- tetragonal GdPt2Ge2 (P4/nmm, #129): ML-r²SCAN spectral width of the indefinite-permittivity range 0.000 eV
- tetragonal Y2Ni4PtSi3 (P-4m2, #115): ML-r²SCAN spectral width of the indefinite-permittivity range 0.000 eV
- monoclinic Mg3PtBi (P21/m, #11): ML-r²SCAN spectral width of the indefinite-permittivity range 0.000 eV
- trigonal NiIrSn2 (P-3m1, #164): ML-r²SCAN spectral width of the indefinite-permittivity range 0.000 eV
- monoclinic Zr5In6 (C2/m, #12): ML-r²SCAN spectral width of the indefinite-permittivity range 0.000 eV
- orthorhombic ZnCdNi3Bi2 (Cmcm, #63): ML-r²SCAN spectral width of the indefinite-permittivity range 0.000 eV
- rhombohedral V4IrOs4Ru7 (R3, #146): ML-r²SCAN spectral width of the indefinite-permittivity range 0.000 eV
- orthorhombic BaFeIn4 (Pmma, #51): ML-r²SCAN spectral width of the indefinite-permittivity range 0.000 eV
- orthorhombic ZrAg2B4 (Immm, #71): ML-r²SCAN spectral width of the indefinite-permittivity range 0.000 eV
- orthorhombic ScMgZnIn (Pmmm, #47): ML-r²SCAN spectral width of the indefinite-permittivity range 0.000 eV
- orthorhombic AuRhZn (Imma, #74): ML-r²SCAN spectral width of the indefinite-permittivity range 0.000 eV
- orthorhombic Ca2LaSi3Pt9 (Imma, #74): ML-r²SCAN spectral width of the indefinite-permittivity range 0.000 eV
- monoclinic VCr4As3Se (C2/m, #12): ML-r²SCAN spectral width of the indefinite-permittivity range 0.000 eV
- tetragonal Mg3AlZn2Sn3 (I4/mmm, #139): ML-r²SCAN spectral width of the indefinite-permittivity range 0.000 eV
- Zr3Ag4 (R-3): ML-r²SCAN spectral width of the indefinite-permittivity range 0.000 eV
- monoclinic CuTaTe2 (P21/m, #11): ML-r²SCAN spectral width of the indefinite-permittivity range 0.000 eV
- orthorhombic Ba2Zn3Cu3 (Immm, #71): ML-r²SCAN spectral width of the indefinite-permittivity range 0.000 eV
- rhombohedral V4W (R-3m, #166): ML-r²SCAN spectral width of the indefinite-permittivity range 0.000 eV
- NiZnCu4 (I4/mcm): ML-r²SCAN spectral width of the indefinite-permittivity range 0.000 eV
- tetragonal Co4HfZn5 (P4/mmm, #123): ML-r²SCAN spectral width of the indefinite-permittivity range 0.000 eV
- tetragonal CoIrCuGe (I-4, #82): ML-r²SCAN spectral width of the indefinite-permittivity range 0.000 eV
- rhombohedral CaGe2 (calcium digermanide) (R-3m, #166): ML-r²SCAN spectral width of the indefinite-permittivity range 0.001 eV
- tetragonal SrY2PbAu19 (P41, #76): ML-r²SCAN spectral width of the indefinite-permittivity range 0.000 eV
- NiPd4Au3 (I4/mmm): ML-r²SCAN spectral width of the indefinite-permittivity range 0.000 eV
- tetragonal CaMg8Ti4 (I4/mmm, #139): ML-r²SCAN spectral width of the indefinite-permittivity range 0.000 eV
- tetragonal Dy2MgSn2 (P4/mbm, #127): ML-r²SCAN spectral width of the indefinite-permittivity range 0.000 eV
- trigonal FeTaSn2 (P-3m1, #164): ML-r²SCAN spectral width of the indefinite-permittivity range 0.000 eV
- rhombohedral TaZn6 (R-3m, #166): ML-r²SCAN spectral width of the indefinite-permittivity range 0.000 eV
- tetragonal PrMo2Si2C (P4/mmm, #123): ML-r2SCAN+rVV10 spectral width of the indefinite-permittivity range 0.000 eV
- tetragonal Ba2FeNiC (P4/mmm, #123): ML-r²SCAN spectral width of the indefinite-permittivity range 0.000 eV
- CaNiSb (Pnma): ML-r²SCAN spectral width of the indefinite-permittivity range 0.000 eV
- Fe6Pd (C2/m): ML-r²SCAN spectral width of the indefinite-permittivity range 0.000 eV